Machine-learning estimates, not calculations

Task: estimate the surrogate r²SCAN+rVV10 result for a tetragonal Hf₅Te₄(110)/tetragonal Nb₃Si₂(111) stack.
Answer: work of separation W_sep 2.28 J m-2

Task: estimate the surrogate r²SCAN+rVV10 result for an α-Ti₂Se(100)/orthorhombic YGe(111) stack.
Answer: work of separation W_sep 2.27 J m-2

Q: What does surrogate r²SCAN+rVV10 give for an orthorhombic NbB(111)/fcc Au(111) stack?
A: The work of separation W_sep is 3.04 J m-2.

Q: What does surrogate r²SCAN+rVV10 give for a tetragonal LaOF(101)/rhombohedral RbSmS₂(0001) stack?
A: The work of separation W_sep is 0.25 J m-2.

Q: What does surrogate r²SCAN+rVV10 give for a tetragonal WB(001)/cubic ZnS(110) stack (remark: this method failed a lab check: work of separation)?
A: The work of separation W_sep is 1.08 J m-2.

Task: estimate the surrogate r²SCAN+rVV10 result for a hexagonal Pt₂Ge(10-11)/wurtz-stannite AgCd₂GaS₄(100) stack (remark: this method failed a lab check: work of separation).
Answer: work of separation W_sep 1.46 J m-2

Task: estimate the surrogate r²SCAN+rVV10 result for a defect chalcopyrite ZnAl₂Te₄(100)/P-AuBr(001) stack.
Answer: work of separation W_sep 0.21 J m-2

Task: estimate the surrogate r²SCAN+rVV10 result for P63/mmc Os(10-11) on R-3c Cr2O3(10-11) (remark: this method failed a lab check: work of separation).
Answer: work of separation W_sep 2.5 J m-2

Task: estimate the surrogate r²SCAN+rVV10 result for Pm-3m Ti3AlC(100) on C2/m CoGe(001).
Answer: work of separation W_sep 3.82 J m-2

Q: What does surrogate r²SCAN+rVV10 give for a face-centered cubic Ag(100)/hexagonal Co(0001) stack?
A: The work of separation W_sep is 2.66 J m-2.

Task: estimate the surrogate r²SCAN+rVV10 result for an orthorhombic NbB(001)/tetragonal InGaSb₂(100) [zincblende (110)] stack (remark: this method failed a lab check: work of separation).
Answer: work of separation W_sep 1.88 J m-2

Q: What does surrogate r²SCAN+rVV10 give for a cubic TiC(100)/tetragonal Ta₂Si(211) stack?
A: The work of separation W_sep is 3.39 J m-2.

Q: What does surrogate r²SCAN+rVV10 give for Pmmn Cu3Sn(001) on I4/m Ga2Te5(121) (remark: this method failed a lab check: work of separation)?
A: The work of separation W_sep is 0.86 J m-2.

Q: What does surrogate r²SCAN+rVV10 give for P4/mcc NbTe4(100) on I4/m Ta4N5(001)?
A: The work of separation W_sep is 1.14 J m-2.

Q: What does surrogate r²SCAN+rVV10 give for a hexagonal V₂AlC(0001)/trigonal Er₂O₂Se(0001) stack (remark: this method failed a lab check: work of separation)?
A: The work of separation W_sep is 2.41 J m-2.

Q: What does surrogate r²SCAN+rVV10 give for an orthorhombic InBr(010)/tetragonal MgF₂(100) stack?
A: The work of separation W_sep is 0.22 J m-2.

Task: estimate the surrogate r²SCAN+rVV10 result for a rhombohedral Pt₂Te₃(0001)/bcc Cr(100) stack.
Answer: work of separation W_sep 1.43 J m-2

Q: What does surrogate r²SCAN+rVV10 give for a zinc-blende BeTe(110)/half-Heusler ThNiSn(110) stack?
A: The work of separation W_sep is 1.09 J m-2.

Q: What does surrogate r²SCAN+rVV10 give for a hexagonal SrAg₅(0001)/tetragonal HfH₂(101) stack?
A: The work of separation W_sep is 1.86 J m-2.

Task: estimate the surrogate r²SCAN+rVV10 result for Pnma LaLuO3(100) on I4mm BaSrTi2O6(100) [perovskite (110)].
Answer: work of separation W_sep 2.67 J m-2

Task: estimate the surrogate r²SCAN+rVV10 result for an α-Al(111)/rhombohedral B₁₃C₂(0001) stack.
Answer: work of separation W_sep 2.91 J m-2

Q: What does surrogate r²SCAN+rVV10 give for P4/mmm CoPt(101) on C2/m CoGe(110)?
A: The work of separation W_sep is 3.34 J m-2.

Q: What does surrogate r²SCAN+rVV10 give for Fd-3m Bi2Ru2O7(111) on P-3m1 La2O2S(0001) (remark: this method failed a lab check: work of separation)?
A: The work of separation W_sep is 1.03 J m-2.

Task: estimate the surrogate r²SCAN+rVV10 result for a tetragonal HfH₂(101)/orthorhombic SrCO₃(100) stack (remark: this method failed a lab check: work of separation).
Answer: work of separation W_sep 0.85 J m-2